Provenance: each value below was estimated by a machine-learned model emulating the named method, and none was calculated or measured. Some random noise has been added.

Note on the Ni_Ti substitutional defect and one Na atom in an interstitial position side by side in rutile TiO2: defect binding energy (pair and separate parts all uncharged, positive means bound) with ML-HSE06 is 3.21 eV.
We consider the nearest-neighbour pair of the F_i defect and an interstitial Ta atom in wurtzite GaN, for which the ML-HSE06 pair stabilization energy (energy saved by combining two neutral defects into a neutral complex) is 3.90 eV.
For reference, the ML-HSE06 binding energy (cost of moving the two defects far apart, all species neutral) for the H_i defect and the Ag_i defect side by side in bixbyite In2O3 is 0.29 eV.
Our ML-HSE06 estimate of the pair binding energy (neutral charge states, negative if unbound) for the Bi-on-S substitution immediately neighbouring an extra Cl atom between lattice sites in bulk 2H-WS2 is 0.0 eV.
ML-HSE06 puts the pairing energy (isolated neutral defects minus neutral pair, positive if bound) for Si2N2O containing Be occupying one N site and the N vacancy as nearest neighbours at about 1.43 eV.
The pair binding strength (energy by which the neutral pair lies below its separate neutral constituents) for a single C atom replacing Hf as a nearest neighbour of an empty O lattice site in HfSiO4 (I41/amd), according to ML-HSE06, is 1.39 eV.
When an interstitial N atom and the Sc-on-In substitution side by side in In2O3 is treated with ML-HSE06, the binding energy (separated minus paired, all defects neutral) is 0.70 eV.
In the case of Se substituting for O in the first coordination shell of the Cu-on-Ge substitution in quartz-type GeO2, the binding energy (separated minus paired, all defects neutral) from ML-HSE06 is 1.85 eV.
At the ML-HSE06 level, the neutral-state binding energy for the O_Te substitutional defect and the Cr-on-Zn substitution on neighbouring sites in ZnTe (F-43m) is 1.0 eV.
If you need the pair dissociation energy (energy needed to split the neutral pair into isolated neutral defects) for the Zr interstitial and a single N atom replacing O side by side in GeO2 (P3121), ML-HSE06 gives 3.6 eV.
For a defect pair in BeO with an interstitial Nb atom next to Nb at an interstitial site, the ML-HSE06 complex binding energy (sum of the two neutral formation energies minus that of the neutral pair) is 1.7 eV.
We consider Ca on the In sublattice and the Ga vacancy side by side in crystalline InGaZnO4, with Ga and Zn ordered in rows (remark: all defects neutral), for which the ML-HSE06 pair binding energy is -0.5 eV.
Within ML-HSE06, the association energy (energy released on pairing, with all species neutral) for the 1NN complex of substitutional Ge on the C site with the F_i defect in diamond comes to 1.5 eV.
Note that the ML-HSE06 binding energy for a pair of adjacent defects in AlAs (F-43m) comprising Mo on the Al sublattice and an interstitial F atom (remark: all defects neutral) is 1.4 eV.
ML-HSE06 | a single Zn interstitial and one Nb atom in an interstitial position side by side in 4H-SiC | pair stabilization energy (energy saved by combining two neutral defects into a neutral complex) | 1.57 eV
For a single Sc interstitial taken up by an empty In lattice site in zinc-blende InP, the defect-pair binding energy (all species neutral, positive for attraction) at the ML-HSE06 level of theory is 4.7 eV.
